Ra2SnS4(10-1) surface in P21/c, No. 14, from the bulk band edges by ML-HSE -> CBM depth below vacuum 2.36 eV